Compound	Symmetry	System	Method	Remark	Result
melt-quenched amorphous SiO2-Al2O3-TiO2 (molar ratio 70.9:14.3:14.9)	-	-	ML-r2SCAN+rVV10	a learned potential made the glass	gravimetric density 2.51 g cm⁻³
Gd2C2Hg	Cmmm	(021) facet	ML-r2SCAN	-	energy of adsorption of H2O (r²SCAN meta-GGA) -0.88 eV
bcc Cr(111)/wurtzite-derived Mg2PN3(100)	-	-	ML-r2SCAN+rVV10 with HSE06 band edges	this method failed a lab check	ΦBn 2.57 eV
RuS2	P6_3/mmc	-	ML-evGW0	-	estimated electronic band gap 1.04 eV
Si3Te3As2P3	Ia-3	Te self-interstitial (Te_i)	ML-HSE06	further charges may be stable	E(+/0) - E_VBM 0.51 eV
SnO2	C2/m	(11-1) surface	ML-r2SCAN	-	energy of fluorine adsorption with the regularized-restored SCAN (r²SCAN) functional 1.22 eV
Al7O9	P2_1/m	-	ML-r2SCAN	-	estimated electronic band gap 0.00 eV
orthorhombic As2O5(100) on top of rhombohedral NiCl2(0001), lattice match 2	-	-	ML-r2SCAN+rVV10	this method failed a lab check	ideal work of separation (W_sep) 0.18 J m-2
InTa6Se8	P-3	-	ML-r2SCAN	-	G 53 GPa
La12Si3As	Pmmm	-	ML-r2SCAN	-	enthalpy of formation -0.51 eV per atom
P-4m2 InGaAs2(112) [zincblende (110)] on Cmcm InBr(110)	-	-	ML-r2SCAN+rVV10 with HSE06 band edges	-	valence band offset of InGaAs2 with respect to InBr 0.20 eV
Ti2SrSb3	P-4m2	(112) facet	ML-r2SCAN	-	work function Φ 3.93 eV
RaTeSe4	P2_1/c	-	ML-r2SCAN	-	optical dielectric constant 8.5
PbCaF6	R-3	at 300 K	ML-r2SCAN	-	monoisotopic lattice thermal conductivity 1.45 W/mK
RbLiB8N2O7	P2_1	-	ML-HSE06	-	estimated electronic band gap 4.13 eV
Mg8TlPbO18	Pbca	-	ML-HSE06	-	optical dielectric constant 3.45
Ga14H10Br2Cu2N4	P2_1/c	-	ML-r2SCAN+rVV10	-	enthalpy of formation -0.24 eV per atom
Sc3In4SnO8	P-3m1	-	ML-r2SCAN	-	enthalpy of formation -2.38 eV per atom
bilayer Bi2O3	-	-	ML-r2SCAN+rVV10	this method failed a lab check	work of adhesion (Wad) 0.414 J m-2
Sc2Si3	Fdd2	-	ML-r2SCAN	-	enthalpy of formation -0.61 eV per atom
C12H16Ag2O2	P-1	-	ML-r2SCAN+rVV10	-	electron effective mass 2.8 m_e
InAs/Al0.6875In0.3125As heterojunction (substrate: GaSb(001))	-	-	ML-HSE06 + spin-orbit coupling	this method failed a lab check	conduction band offset of In0.3125Al0.6875As with respect to InAs 0.87 eV
a-HfO2/Fe3Ru interface	-	-	ML-r2SCAN	a learned potential made the glass; this method failed a lab check	Φm,eff 4.27 eV
Nb4MgSiC2	P-6m2	-	ML-r2SCAN	-	enthalpy of formation -0.48 eV per atom